amorphous Ta53Hf36Al11 oxide
functional: ML-r2SCAN
remark: a learned potential made the glass
static dielectric constant: 16.9

amorphous (SiO2)0.83(SrO)0.09(ZrO2)0.08
functional: ML-r2SCAN
remark: a learned potential made the glass
static dielectric constant: 5.42

amorphous As24Se42S34
functional: ML-r2SCAN
remark: a learned potential made the glass
static dielectric constant: 8.4

amorphous (ZnO)0.689(Al2O3)0.111(SrO)0.122(MgO)0.078
functional: ML-r2SCAN
remark: a learned potential made the glass
static dielectric constant: 11.3

amorphous (SnO2)0.974(Al2O3)0.026
functional: ML-r2SCAN
remark: a learned potential made the glass
static dielectric constant: 14.5

amorphous (Ga2O3)0.49(In2O3)0.44(Al2O3)0.07
functional: ML-r2SCAN
remark: a learned potential made the glass
static dielectric constant: 13.4

amorphous (ZrO2)0.75(SiO2)0.25
functional: ML-r2SCAN
remark: a learned potential made the glass
static dielectric constant: 17.3

amorphous Zr61Ta30Ba9 oxide
functional: ML-r2SCAN
remark: a learned potential made the glass
static dielectric constant: 21.0

amorphous Ta0.65Ti0.35O0.279N1.364
functional: ML-r2SCAN
remark: a learned potential made the glass
static dielectric constant: 29.2

amorphous (TiO2)0.619(Bi2O3)0.19(WO3)0.19
functional: ML-r2SCAN
remark: a learned potential made the glass
static dielectric constant: 27.8

Al0.35Ta0.35Si0.3O2 glass
functional: ML-r2SCAN
remark: a learned potential made the glass
static dielectric constant: 8.4

amorphous La62Ta25Al13 oxide
functional: ML-r2SCAN
remark: a learned potential made the glass
static dielectric constant: 21.9

amorphous (TiO2)0.6(HfO2)0.4
functional: ML-r2SCAN
remark: a learned potential made the glass
static dielectric constant: 25.1

amorphous Y69Ga19Ge12 (at.%)
functional: ML-r2SCAN
remark: a learned potential made the glass
static dielectric constant: 17.5

amorphous (Nb2O5)0.349(ZrO2)0.45(Ta2O5)0.202
functional: ML-r2SCAN
remark: a learned potential made the glass
static dielectric constant: 21.5

amorphous (TeO2)0.633(La2O3)0.266(ZrO2)0.101
functional: ML-r2SCAN
remark: a learned potential made the glass
static dielectric constant: 18.4

amorphous Ge19Si47S34 (at.%)
functional: ML-r2SCAN
remark: a learned potential made the glass
static dielectric constant: 11.4

amorphous B36Ni33Ti31 oxynitride with 44% N
functional: ML-r2SCAN
remark: a learned potential made the glass
static dielectric constant: 15.5

amorphous C58Al32Zr10 oxynitride with 20% N
functional: ML-r2SCAN
remark: a learned potential made the glass
static dielectric constant: 8.2

amorphous Si64Co36 oxynitride with 52% N
functional: ML-r2SCAN
remark: a learned potential made the glass
static dielectric constant: 8.9

amorphous (SrO)0.953(Ta2O5)0.047
functional: ML-r2SCAN
remark: a learned potential made the glass
static dielectric constant: 14.1

amorphous Si10C28O5H57 (at.%, ρ = 2.284 g/cm³)
functional: ML-r2SCAN
remark: a learned potential made the glass
static dielectric constant: 5.35

amorphous In34Ti34Se32 (at.%)
functional: ML-r2SCAN
remark: a learned potential made the glass
static dielectric constant: 22.9

amorphous (ZnO)0.807(Ga2O3)0.105(SiO2)0.088
functional: ML-r2SCAN
remark: a learned potential made the glass
static dielectric constant: 11.4

amorphous In14Si34Te52 (at.%)
functional: ML-r2SCAN
remark: a learned potential made the glass
static dielectric constant: 14.9

amorphous (SnO2)0.947(Sc2O3)0.053
functional: ML-r2SCAN
remark: a learned potential made the glass
static dielectric constant: 14.9

amorphous As42Si37Te21
functional: ML-r2SCAN
remark: a learned potential made the glass
static dielectric constant: 13.8

amorphous (In2O3)0.327(Al2O3)0.239(Ga2O3)0.204(WO3)0.23
functional: ML-r2SCAN
remark: a learned potential made the glass
static dielectric constant: 12.7

In0.9Al0.05Sn0.05Ox glass
functional: ML-r2SCAN
remark: a learned potential made the glass
static dielectric constant: 15.8

amorphous (Al2O3)0.23(ZrO2)0.342(HfO2)0.342(Bi2O3)0.086
functional: ML-r2SCAN
remark: a learned potential made the glass
static dielectric constant: 17.9

amorphous (SnO2)0.71(Bi2O3)0.29
functional: ML-r2SCAN
remark: a learned potential made the glass
static dielectric constant: 19.9

amorphous (HfO2)0.742(Nb2O5)0.17(Al2O3)0.088
functional: ML-r2SCAN
remark: a learned potential made the glass
static dielectric constant: 18.7